According to ML-HSE06, bismuth-site tin (Sn(Bi)) in Cd2BiVO6 in Cmc21 (remark: further charges may be stable) has a (+1/0) level relative to the valence band maximum of 2.15 eV.
According to ML-HSE06, an antimony-on-cesium antisite (Sb(Cs)) in Cs3Sb3O8 in Fm-3m (remark: further charges may be stable) has a (+1/0) level relative to the valence band maximum of 1.32 eV.
At the ML-HSE06 level, arsenic-site tin (Sn(As)) in As2O5 in P212121 (remark: further charges may be stable) shows a (+1/0) level relative to the valence band maximum of 0.41 eV.
According to ML-r2SCAN with HSE06 band edges, Eu on Pb's site in Pb2PaVO6 in P21/c (remark: further charges may be stable) has a (+1/0) level relative to the valence band maximum of 1.24 eV.
At the ML-HSE06 level, nitrogen-site phosphorus (P(N)) in MgGa3ON3 in P1 (remark: further charges may be stable) shows a (+1/0) level relative to the valence band maximum of 0.57 eV.
At the ML-r2SCAN with HSE06 band edges level, iodine-site selenium (Se(I)) in CaAlIO6 in P312 (remark: further charges may be stable) shows a (+1/0) level relative to the valence band maximum of 1.05 eV.
At the ML-r2SCAN+rVV10 with HSE06 band edges level, interstitial P in PrSi2P6 in Cmc21 (remark: further charges may be stable; 4f levels left out) shows a (+1/0) level relative to the valence band maximum of 0.94 eV.
At the ML-DD-RSH-CAM level, silicon-site manganese (Mn(Si)) in chalcopyrite CdSiSb2 (remark: further charges may be stable) shows a (+1/0) level relative to the valence band maximum of 0.01 eV.
At the ML-r2SCAN with HSE06 band edges level, oxygen-site fluorine (F(O)) in CaAu2O4 in I41/a (remark: further charges may be stable) shows a (+1/0) level relative to the valence band maximum of 2.04 eV.
At the ML-HSE06 level, Cl on S's site in TeS2 in P-3m1 (remark: further charges may be stable) shows a (+1/0) level relative to the valence band maximum of 0.71 eV.
According to ML-r2SCAN+rVV10 with HSE06 band edges, selenium-site fluorine (F(Se)) in PbSnTeSe in P4/nmm (remark: further charges may be stable) has a (+1/0) level relative to the valence band maximum of 0.42 eV.
According to ML-r2SCAN+rVV10 with HSE06 band edges, S on Ge's site in SnGe7Te8 in R3m (remark: further charges may be stable) has a (+1/0) level relative to the valence band maximum of 0.01 eV.
According to ML-HSE06, a fluorine vacancy (V(F)) in Rb3AmF8 in I4/mmm (remark: further charges may be stable) has a (+1/0) level relative to the valence band maximum of 1.62 eV.
According to ML-HSE06, magnesium-site aluminum (Al(Mg)) in MgZrN2 in I41/amd (remark: further charges may be stable) has a (+1/0) level relative to the valence band maximum of 1.59 eV.
At the ML-r2SCAN+rVV10 with HSE06 band edges level, Ge on Sr's site in Sr2GaAlSe5 in Cmc21 (remark: further charges may be stable) shows a (+1/0) level relative to the valence band maximum of 0.46 eV.
According to ML-HSE06, magnesium-site aluminum (Al(Mg)) in sodalite-type Mg4P6N12S (remark: further charges may be stable) has a (+1/0) level relative to the valence band maximum of 5.59 eV.
According to ML-DD-RSH-CAM, O on P's site in BaGe2P2 in P42mc (remark: further charges may be stable) has a (+1/0) level relative to the valence band maximum of 0.85 eV.
At the ML-HSE06 level, zinc-site aluminum (Al(Zn)) in CuZnGaSe3 in Cm (remark: further charges may be stable) shows a (+1/0) level relative to the valence band maximum of 1.18 eV.
According to ML-HSE06, Y on Ba's site in BaTiO3 in C2221 (remark: further charges may be stable) has a (+1/0) level relative to the valence band maximum of 3.55 eV.
According to ML-HSE06, O on N's site in C12H17MnN3 in P-1 (remark: further charges may be stable) has a (+1/0) level relative to the valence band maximum of 1.85 eV.
At the ML-r2SCAN with HSE06 band edges level, an aluminum self-interstitial (Al(i)) in Al2Zr2O7 in C2/m (remark: further charges may be stable) shows a (+1/0) level relative to the valence band maximum of 5.22 eV.
According to ML-r2SCAN with HSE06 band edges, a zinc-on-silver antisite (Zn(Ag)) in AgZn3AlS5 in P1 (remark: further charges may be stable) has a (+1/0) level relative to the valence band maximum of 3.14 eV.
According to ML-DD-RSH-CAM, lanthanum-site zirconium (Zr(La)) in La3Mo4O16F in P-1 (remark: further charges may be stable) has a (+1/0) level relative to the valence band maximum of 5.20 eV.
According to ML-HSE06, a selenium-on-zinc antisite (Se(Zn)) in MgZnSe2 in P-4m2 (remark: further charges may be stable) has a (+1/0) level relative to the valence band maximum of 0.71 eV.